Estimates, from a fitted model

# ML-estimated band gap energy [eV]; ML-estimated static dielectric constant; ML-estimated formation enthalpy [eV/atom]; ML-estimated highest optical mode frequency [cm-1]
Rb2Na0.8K0.2Ag3C6N6 is 3.8 5.2 0.03 2137
Ce0.97Gd0.03O2 is 3.2 23.6 -3.81 487
Bi13S17Se3 is 0.9 88 -0.31 271
CeSmSe3 is 1.1 21.1 -2.15 203
Ag2Ga2SiSe6 is 2.3 10.1 -0.56 430
Sm12Ce3B8N25 is 2.8 21.2 -1.59 1427
AgMg2AlS4 is 3.5 7.0 -1.31 440
Sr2Ni0.22Zn0.78TeO6 is 4.0 14.5 -2.31 764
Li6Sn2SeS6 [P2_1/c] is 2.7 8.5 -1.15 441
Ag3AlC3O9 is 3.6 9.8 -1.46 1600
Na3MoS3N [Pmn21] is 2.6 8.1 -0.91 798
Cs3CeO3 is 2.9 12.2 -2.27 449
Ru0.92Fe0.08S1.92 [Pa-3] is 1.2 17.2 -0.69 458
SbIO is 2.3 29.6 -0.93 519
Bi4Mn(SO3)4 is 2.6 22.2 -1.38 924
TlGdSe2 [R-3m] is 1.6 22.6 -1.51 164
Cs2TeSe4 [C2/m] is 1.5 10.9 -0.71 248
Na1.8Rb0.2ZrTeO6 [R3] is 3.7 19.5 -2.32 820
AgHo(Te2O5)2 is 3.3 16.3 -1.54 766
CsErI4O12 is 4.2 10.6 -1.03 832
Ba3InTe4Cl is 2.1 12.8 -1.71 214
LaNiSn2O6 is 2.8 16.5 -2.28 720
K2TiTl2S4 is 2.2 14.0 -1.14 431
Cu2CdGeSSe3 [Pmn2_1] is 1.5 11.5 -0.43 347